Estimated by a model fitted to DFT

Compound & Method & Remark & Work of separation [J m-2] \\
\hline
η′-Cu$_{6}$Sn$_{5}$(100) on cubic SrTe(100) & ML-r²SCAN+rVV10 & this method failed a lab check: work of separation & 0.66 \\
tetragonal WSi$_{2}$(110) on tetragonal TiGa$_{3}$(101) & ML-r²SCAN+rVV10 & - & 3.22 \\
rhombohedral B$_{13}$C$_{2}$(01$\bar{1}$5) on bct Pa(110) & ML-r²SCAN+rVV10 & - & 4.48 \\
tetragonal NiF$_{2}$(101) on tetragonal CuInSe$_{2}$(101) & ML-r²SCAN+rVV10 & - & 0.45 \\